Ba2TeO in R3m, calculated at 300 K
functional: ML-r2SCAN+rVV10
median MFP of heat-carrying phonons: 14.9 nm

AlCl3 in R-3c, calculated at 300 K
functional: ML-r2SCAN meta-GGA
median MFP of heat-carrying phonons: 18.9 nm

W2Mg3Ca3O12 in P213, calculated at 300 K
functional: ML-r2SCAN meta-GGA
median MFP of heat-carrying phonons: 39 nm

Ba4NaNd7O15 in P4/mmm, at 300 K
functional: ML-r2SCAN meta-GGA
median MFP of heat-carrying phonons: 5.3 nm

Ca4SrTe5 in R-3m, at 300 K
functional: ML-r2SCAN+rVV10
median MFP of heat-carrying phonons: 31.3 nm

SnSb2O6 in C2/c, calculated at 300 K
functional: ML-r2SCAN meta-GGA
median MFP of heat-carrying phonons: 22.7 nm

TaReO6 in P21/m, at 300 K
functional: ML-r2SCAN+U
median MFP of heat-carrying phonons: 11.0 nm

CsSiSe3 in P-1, calculated at 300 K
functional: ML-r2SCAN+rVV10
median MFP of heat-carrying phonons: 9.4 nm

FePdO3 in C2/c, calculated at 300 K
functional: ML-r2SCAN meta-GGA
median MFP of heat-carrying phonons: 51 nm

ErRbS2 in R-3m, calculated at 300 K
functional: ML-r2SCAN+rVV10
median MFP of heat-carrying phonons: 26.3 nm

Rh5Rb2Cs3S10 in R-3m, calculated at 300 K
functional: ML-r2SCAN+rVV10
median MFP of heat-carrying phonons: 18.8 nm

ilmenite-type TiCoO3, calculated at 300 K
functional: ML-r2SCAN+U
median MFP of heat-carrying phonons: 49 nm

Pd3TiHf2F18 in P-62c, calculated at 300 K
functional: ML-r2SCAN meta-GGA
median MFP of heat-carrying phonons: 10.9 nm

Ba4Sb2O9 in P-3c1, calculated at 300 K
functional: ML-r2SCAN meta-GGA
median MFP of heat-carrying phonons: 4.2 nm

La2B8O15 in P2/c, at 300 K
functional: ML-r2SCAN meta-GGA
median MFP of heat-carrying phonons: 62 nm

Mg3GeO5 in P63/mmc, calculated at 300 K
functional: ML-r2SCAN meta-GGA
median MFP of heat-carrying phonons: 20.4 nm

Ga2GeTe in I-42d, calculated at 300 K
functional: ML-r2SCAN+rVV10
median MFP of heat-carrying phonons: 109 nm

Mg4B6O12Te in I-43m, calculated at 300 K
functional: ML-r2SCAN meta-GGA
median MFP of heat-carrying phonons: 86 nm

GaIn3B4P8 in Cm, calculated at 300 K
functional: ML-r2SCAN meta-GGA
median MFP of heat-carrying phonons: 354 nm

CdBa2F6 in P-3m1, calculated at 300 K
functional: ML-r2SCAN meta-GGA
median MFP of heat-carrying phonons: 5.4 nm

CoGaMg3O6 in R3m, calculated at 300 K
functional: ML-r2SCAN meta-GGA
median MFP of heat-carrying phonons: 55 nm

Ba12BeSi4AsP13 in P1, at 300 K
functional: ML-r2SCAN meta-GGA
median MFP of heat-carrying phonons: 70 nm

CaSr2Sb2 in Amm2, calculated at 300 K
functional: ML-r2SCAN+rVV10
median MFP of heat-carrying phonons: 14.5 nm

In8PAs7 in F-43m, calculated at 300 K
functional: ML-r2SCAN+rVV10
median MFP of heat-carrying phonons: 477 nm